AgMg(110) on ZrO2-ended BaZrO3(001) (cubic perovskite structure) was studied in ML-r²SCAN+rVV10 with HSE06 band edges, where its electron barrier equals 0.91 eV.
the interface between Ti(0001) and TiO2-terminated BaTiO3(001) (cubic perovskite structure) was studied in ML-r²SCAN+rVV10 with HSE06 band edges, where its electron barrier equals -0.11 eV.
the interface between CuAu(101) and BaO(001) (rock salt structure) was studied in ML-r²SCAN+rVV10 with HSE06 band edges, where its electron barrier equals 1.97 eV.
Within ML-r²SCAN+rVV10 with HSE06 band edges, the interface between Be(0001) and KCl(110) (rock salt structure) is found to have an electron barrier of 3.92 eV.